crystal  functional  remark  n-SBH [eV]
monoclinic Ni3Sn4(001) on a tetragonal Rb2CaH4(001) substrate  ML-r2SCAN+rVV10 with HSE06 band edges  this method failed a lab check  1.42
orthorhombic Ru4Si3(001) on a rhombohedral RbLaO2(10-14) substrate, fit 2  ML-r2SCAN+rVV10 with HSE06 band edges  this method failed a lab check  1.83
fcc rhodium(111) on an orthorhombic BaAu2P4(011) substrate  ML-r2SCAN+rVV10 with HSE06 band edges  this method failed a lab check  0.42
cubic scandium trialuminide (111) on a cubic hafnium oxide (110) substrate  ML-r2SCAN+rVV10 with HSE06 band edges  this method failed a lab check  1.17
cubic titanium carbide (100) on a tetragonal NaMgAs(001) substrate  ML-r2SCAN+rVV10 with HSE06 band edges  this method failed a lab check  1.32
cubic lutetium monosulfide (100) on an orthorhombic SrGa2Te4(010) substrate  ML-r2SCAN+rVV10 with HSE06 band edges  this method failed a lab check  -0.22
fcc aluminum(100) on a pyrochlore lanthanum zirconate (110) substrate  ML-r2SCAN+rVV10 with HSE06 band edges  this method failed a lab check  1.40
bcc molybdenum(110) on a cubic barium fluoride (110) substrate  ML-r2SCAN+rVV10 with HSE06 band edges  this method failed a lab check  2.53
Pm-3m ThTe(110) on P-3m1 CaZn2P2(0001)  ML-r2SCAN+rVV10 with HSE06 band edges  this method failed a lab check  0.57
cubic rhodium silicide (110) on a cubic zinc sulfide (110) substrate  ML-r2SCAN+rVV10 with HSE06 band edges  this method failed a lab check  1.47
Fm-3m Ir(100) on F-43m BAs(111)B  ML-r2SCAN+rVV10 with HSE06 band edges  this method failed a lab check  1.39
orthorhombic platinum silicide (011) on a trigonal calcium metaantimonate (10-12) substrate  ML-r2SCAN+rVV10 with HSE06 band edges  this method failed a lab check  0.63
fcc silver(100) on a trigonal gallium phosphate (0001) substrate  ML-r2SCAN+rVV10 with HSE06 band edges  this method failed a lab check  2.72
Fm-3m VN(100) on P-3m1 MgBr2(0001)  ML-r2SCAN+rVV10 with HSE06 band edges  this method failed a lab check  1.04
Fm-3m VN(100) on F-43m BN(100)  ML-r2SCAN+rVV10 with HSE06 band edges  this method failed a lab check  3.78
P63/mmc Mo2GaC(0001) on P42/mnm GeO2(100)  ML-r2SCAN+rVV10 with HSE06 band edges  this method failed a lab check  0.10
cubic ruthenium aluminide (111) on a cubic SiC2N4(110) substrate  ML-r2SCAN+rVV10 with HSE06 band edges  this method failed a lab check  2.97
Fm-3m Pd(111) on Pmna PdP2O6(210)  ML-r2SCAN+rVV10 with HSE06 band edges  this method failed a lab check  2.54
Pm-3m FeCo(110) on I-42d ZnSiAs2(110), fit 2  ML-r2SCAN+rVV10 with HSE06 band edges  this method failed a lab check  0.80
fcc gold(111) on a trigonal SrGeTeO6(11-20) substrate  ML-r2SCAN+rVV10 with HSE06 band edges  this method failed a lab check  2.17
cubic hafnium nitride (100) on a tetragonal InGaP2(001) [zincblende (100)] substrate  ML-r2SCAN+rVV10 with HSE06 band edges  this method failed a lab check  0.75
bcc niobium(110) on a monoclinic strontium dialuminate (100) substrate  ML-r2SCAN+rVV10 with HSE06 band edges  this method failed a lab check  1.11
Pbcn W2C(101) on Fd-3m ZnAl2S4(110)  ML-r2SCAN+rVV10 with HSE06 band edges  this method failed a lab check  1.03
cubic PtSn2(111) on a cubic antiperovskite Ca3PN(100) substrate, fit 2  ML-r2SCAN+rVV10 with HSE06 band edges  this method failed a lab check  1.31
hexagonal AuSn(10-10) on an orthorhombic rubidium pentasulfide (001) substrate  ML-r2SCAN+rVV10 with HSE06 band edges  this method failed a lab check  1.17
cubic titanium nitride (100) on a rhombohedral Bi2Te2S(0001) substrate, fit 2  ML-r2SCAN+rVV10 with HSE06 band edges  this method failed a lab check  -1.01
fcc gold(111) on a LaGaO2(11-20) [R-3m] substrate, fit 4  ML-r2SCAN+rVV10 with HSE06 band edges  this method failed a lab check  1.44
hexagonal AuSn(10-10) on a cubic manganese(II) oxide (100) substrate  ML-r2SCAN+rVV10 with HSE06 band edges  this method failed a lab check  1.42
fcc silver(111) on a cubic gallium antimonide (110) substrate  ML-r2SCAN+rVV10 with HSE06 band edges  this method failed a lab check  0.51
R-3m MoB2(10-14) on P4/nmm BiOI(001)  ML-r2SCAN+rVV10 with HSE06 band edges  this method failed a lab check  -0.50
hexagonal titanium(10-10) on a hexagonal boron nitride (0001) substrate  ML-r2SCAN+rVV10 with HSE06 band edges  this method failed a lab check  2.04
I41md NbAs(101) on P-3m1 CaZn2P2(10-11)  ML-r2SCAN+rVV10 with HSE06 band edges  this method failed a lab check  0.83